Estimates, from a fitted model

For each compound: ML-estimated refractive index; ML-estimated thermal conductivity [W/(m K)]; ML-estimated mean atomic volume [Å³]
Na2C4O3: 1.60, 3.20, 12.97
Sr12Zn17O29: 1.93, 3.40, 13.51
In0.1Ga0.9As: 3.44, 11.9, 23.1
triclinic RbSe3NO8 (P-1, No. 2): 1.84, 0.99, 15.72
CrH3NCl3: 1.88, 2.43, 14.98
RbVGaHO5: 1.80, 1.91, 13.68
Ba2Na2O3: 1.84, 1.42, 18.43
TbBr2H2NO6: 1.72, 1.05, 14.69
BaMn(BO3)2: 1.92, 3.58, 11.82
CdIn2Ga2Te7: 3.11, 1.01, 32.8
Li3C2O5: 1.55, 3.00, 9.60
Pb0.5078Ba0.0442Cd0.273Sr0.175F2: 1.67, 0.69, 15.81
Sn3Al2(SiS4)3: 2.56, 1.16, 23.4
Br5I3Rb3RuZn: 1.88, 0.470, 35.1
triclinic SrH18C2S2N2O12 (P-1, No. 2): 1.56, 0.79, 9.28
PbFeO3: 2.85, 4.03, 11.98